1. Ga3AlAs4 [P-43m], As on Ga's site: ML-HSE06 (remark: further charges may be stable) transition level above valence band (+1/0) 0.93 eV
2. CsSbS6 [P21/c], F at the S position: ML-HSE06 (remark: further charges may be stable) transition level above valence band (+1/0) 0.83 eV
3. InAl2P3 [Imm2], P vacancy: ML-DD-RSH-CAM (remark: further charges may be stable) transition level above valence band (+1/0) 1.65 eV
4. Na2ThH12Ru2 [C2], Na self-interstitial: ML-r²SCAN with HSE06 band edges (remark: further charges may be stable) transition level above valence band (+1/0) 2.94 eV
5. ZnSe [F-43m], F on Se's site: ML-r²SCAN with HSE06 band edges (remark: further charges may be stable) transition level above valence band (+1/0) 2.08 eV
6. lead titanium oxide [P4mm], F at the O position: ML-HSE06 (remark: further charges may be stable) transition level above valence band (+1/0) 2.50 eV
7. Ba2CuTaTe5 [Cmcm], W on Ta's site: ML-r²SCAN with HSE06 band edges (remark: further charges may be stable) transition level above valence band (+1/0) 0.28 eV
8. Zn2Te7Cl6 [Pnnm], Se at the Cl position: ML-HSE06 (remark: further charges may be stable) transition level above valence band (+1/0) 0.38 eV